A fitted model's guesses for possibly hypothetical materials (not simulated directly).

## Ge2LaZn (space group P2_1/m), (Zn_La + La_Zn) defect complex, charge: 0
ML-DFT (r2SCAN) results
energy required to interchange two atoms on nearby lattice sites: 2.94 eV

## B2CaFe3 (space group P6/mmm), (Ca_Fe + Fe_Ca) defect complex, charge: 0
ML-DFT (r2SCAN) results
energy required to interchange two atoms on nearby lattice sites: 3.78 eV

## ordered ZnSnAs1.5P0.5 (space group Pc), (P_As + As_P) defect complex, charge: 0
ML-DFT (r2SCAN) results
energy required to interchange two atoms on nearby lattice sites: 0.03 eV

## GaP (gallium phosphide) (space group F-43m), (Ga_P + P_Ga) defect complex, charge: 0
ML-DFT (r2SCAN) results
energy required to interchange two atoms on nearby lattice sites: 3.12 eV

## AgO8SbTa2 (space group P2/c), (Ag_Sb + Sb_Ag) defect complex, charge: 0
ML-DFT (r2SCAN) results
energy required to interchange two atoms on nearby lattice sites: 2.68 eV

## Mo3O7Zn (space group R3), (Zn_Mo + Mo_Zn) defect complex, charge: 0
ML-DFT (r2SCAN) results
energy required to interchange two atoms on nearby lattice sites: 1.76 eV

## CuZnF5 (space group C2/c), Cu and Zn on each other's sites, charge: 0
ML-DFT (r2SCAN) results
energy required to interchange two atoms on nearby lattice sites: 0.70 eV

## NbO5V (space group P2_1/c), interchange of one Nb atom and one V atom, charge: 0
ML-DFT (r2SCAN) results
energy required to interchange two atoms on nearby lattice sites: 1.37 eV